Calculated results with some random noise added

α-aluminum(III) oxide (R-3c), Al-site vacancy by approximate DFT-HSE06 (remark: v_Al can rearrange into a lower defect) → (2-/3-) CTL above the VBM 1.15 eV
wurtzite GaN (P63mc), Mn on Ga's site next to interstitial Ga by approximate DFT-HSE06 (remark: Mn_Ga–Ga_i(+2) has rearranged away from the named sites; Mn_Ga–Ga_i(+1) has rearranged away from the named sites) → (2+/+) CTL above the VBM 2.93 eV